Calculated results with some random noise added

diamond cubic Si, Sn on Si's site next to interstitial N
functional: approximate HSE06
ε(+1/0) above the valence band maximum: 0.89 eV

monoclinic ZrO2 (space group P21/c), nearest-neighbor pair of Y at a Zr site and Ta replacing a Zr atom
functional: approximate HSE06
ε(+1/0) above the valence band maximum: 0.66 eV

α-Al2O3, C on O's site
functional: approximate HSE06
transition level for 0/-1 relative to the VBM: 3.64 eV

3C-SiC (space group F-43m), vacancy of C next to a vacancy of Si
functional: approximate HSE06
transition level for +1/0 relative to the VBM: 0.96 eV

h-BN (space group P63/mmc), vacancy on the boron site
functional: approximate HSE06
remark: v_B can rearrange into a lower defect
ε(-1/-2) − E_V: 3.85 eV

m-HfO2, interstitial F
functional: approximate HSE06
remark: the host may rearrange around F_i(0); F_i can rearrange into a lower defect
thermodynamic 0/-1 level above the valence band: 1.11 eV

B1 MgO, 1NN complex of the V_Mg defect with Li substituting for Mg
functional: approximate HSE06
transition level for -1/-2 relative to the VBM: 1.32 eV

diamond (C), Si in place of one C atom beside Be replacing a C atom
functional: approximate HSE06
transition level for 0/-1 relative to the VBM: 3.46 eV

rutile SnO2, Nb at a site normally held by Sn next to Zn on the Sn sublattice
functional: approximate HSE06
transition level for +1/0 relative to the VBM: 0.72 eV

HfZrO4 (space group Pc), Ta_Hf substitutional defect and the Al-on-Zr substitution on neighbouring sites, an ordered alloy
functional: approximate HSE06
transition level above valence band (0/-1): 4.54 eV

β-Ga2O3, complex of a single C atom replacing O and the S-on-O substitution at nearest-neighbour separation
functional: approximate HSE06
transition level above valence band (+2/0): 1.93 eV

bixbyite In2O3, Al substituting for In with a single Zn atom replacing In as its nearest neighbour
functional: approximate HSE06
0/-1 level, VBM-referenced: 1.27 eV

α-quartz SiO2, single Ge atom replacing Si as a nearest neighbour of the S-on-O substitution
functional: approximate HSE06
0/-1 ionization level above the VBM: 6.06 eV

zinc-blende SiGe (space group F-43m), H interstitial next to the Ge vacancy, an ordered alloy
functional: approximate HSE06
remark: v_Ge–H_i(-1) can rearrange into a lower defect; v_Ge–H_i(-2) can rearrange into a lower defect
ε(-1/-2) − E_V: 1.04 eV

2H-AlN, 1NN complex of the Mg_Al substitutional defect with Mg substituting for Al
functional: approximate HSE06
energy of the -1/-2 transition above the valence band top: 1.63 eV